Estimates for ideal, clean interfaces

* Fm-3m ZrC(100) on I4/mcm Ba3SiO5(001): estimated r2SCAN+rVV10 (remark: this method failed a lab check: work of separation) W_sep 1.02 J/m^2
* HfRu(100) on top of SrHfO3(101): estimated r2SCAN+rVV10 (remark: this method failed a lab check: work of separation) W_sep 1.97 J/m^2
* Ca3WO6(10-1) on top of TlBr(110): estimated r2SCAN+rVV10 W_sep 1.01 J/m^2
* Zr3Si(100) on top of tetragonal MoO2(001): estimated r2SCAN+rVV10 W_sep 3.49 J/m^2
* YMg(100) on top of KPrO2(0001): estimated r2SCAN+rVV10 (remark: this method failed a lab check: work of separation) W_sep 0.28 J/m^2
* WSi2(001) on top of Ni(111): estimated r2SCAN+rVV10 W_sep 4.43 J/m^2
* Ca(001) coating on monazite-type LaPO4(010): estimated r2SCAN+rVV10 (remark: this method failed a lab check: a work of adhesion's change between two substrates) W_sep 0.74 J/m^2
* Pa-3 PdAs2(111) on P-6m2 TaN(10-10): estimated r2SCAN+rVV10 W_sep 1.35 J/m^2
* CoSi(100) on top of Cs2GeF6(111): estimated r2SCAN+rVV10 (remark: this method failed a lab check: work of separation) W_sep 0.27 J/m^2
* Li2O(111) on top of InGaO3(0001): estimated r2SCAN+rVV10 W_sep 0.75 J/m^2
* PdGe(101) on top of Pt2Ge3(001): estimated r2SCAN+rVV10 W_sep 2.27 J/m^2
* FePt(100) on top of LaVO4(010): estimated r2SCAN+rVV10 (remark: this method failed a lab check: work of separation) W_sep 1.24 J/m^2